Every entry in this file is a machine-learned estimate of what the listed functional would return, not a calculated or measured result. Some random noise has been added.

Going by estimated HSE06 hybrid DFT, the binding energy (positive if they attract) (between neutral defects) for interstitial C next to interstitial Co in HfO2 (Pca21) should be 3.32 eV.
The estimated HSE06 hybrid DFT value of the binding energy (positive if they attract) (between neutral defects) for O on S's site next to interstitial O in zinc-blende ZnS (F-43m) is 0.5 eV.
Density functional theory with estimated HSE06 hybrid DFT puts the binding energy of the complex for neutral pair from neutral constituents (positive means attraction) for Pt_{i}–Re_{Zn} in zinc-blende ZnS (F-43m, no. 216) at 1.29 eV.
Property: binding energy (cost of moving the two defects far apart, all species neutral); system: the Sb_Se substitutional defect with an adsorbed carbon atom as its nearest neighbour in monolayer WSe₂; estimated HSE06 hybrid DFT value: about 2.3 eV.
Next is a Sc–B defect pair (Sc_In–B_i) in bixbyite indium oxide (Ia-3, #206), where estimated HSE06 hybrid DFT puts the binding energy (positive if they attract) (between neutral defects) at about 0.6 eV.
Estimated HSE06 hybrid DFT predicts the neutral-pair binding energy for arsenic substituting for W and a vacancy on the Se sublattice side by side in monolayer WSe₂ to be 1.9 eV.
For a system consisting of the aluminum-platinum pair (Al_Sn–Pt_Sn) in rutile tin dioxide, the estimated HSE06 hybrid DFT association energy for neutral defects (> 0 is attractive) is 0.54 eV.
Within the estimated HSE06 hybrid DFT approximation, the binding energy (positive if they attract) (between neutral defects) for Ti on Ga's site next to interstitial F in zinc-blende GaAs (F-43m) takes the value 2.23 eV.
When Br on O's site next to interstitial C in Cu2O (Pn-3m) is treated with estimated HSE06 hybrid DFT, the association energy (neutral defects, energy cost of separating the pair) is about 1.13 eV.
